Estimates, from a fitted model

Columns: ML-estimated formation enthalpy [eV/atom]; ML-estimated Debye temperature [kelvin]; ML-estimated volume per atom [Å³]; ML-estimated polycrystalline shear modulus [gigapascals]; ML-estimated thermal conductivity [W/(m K)]
Mo₂AlAs₅O₁₉: -1.70 370 13.65 31 3.2
scandium titanium oxide Sc₄TiO₈: -3.72 640 11.59 80 4.3
Na2Sn3Se4S3: -0.70 190 26.4 11 1.0
RbCo intermetallic: 0.25 110 39.5 3.9 13
DyGa₂Co₃ intermetallic: -0.42 390 14.92 70 14
lanthanum tin telluride La₂Sn₂Te₇: -0.96 180 32.6 18 0.63
Na₆Cl₄O₂: -1.80 300 19.70 14 2.4
TcPd₁₂ intermetallic: 0.00 280 14.74 56 37
magnesium yttrium oxide MgY₂O₄: -3.66 530 13.37 71 5.2
Cs2LiLaCl6: -2.51 190 30.5 10 0.67
zirconium silver fluoride ZrAgF: -1.62 290 16.03 44 10
Ba(CuY)₂ intermetallic: -0.16 170 29.0 12 7.3
Pd₂Ag intermetallic: -0.04 270 15.41 45 90
magnesium germanide MgGe₄: -0.04 320 20.7 36 13
Br2AlNi9: -0.32 340 13.41 51 19
yttrium dichloride (space group I4/mmm): -2.30 240 25.5 15 6.7